These calculated values have been blurred a little, so none is exact

compound	symmetry	system	theory	result
alpha-Al2O3	R-3c	C on O's site next to Si on Al's site	approximate HSE06	transition level ε(2+/+) measured from the VBM 2.51 eV
monoclinic HfO$_2$	-	C–Zr defect pair (C$_{O}$–Zr$_{Hf}$)	approximate HSE06	transition level ε(4+/3+) measured from the VBM 2.62 eV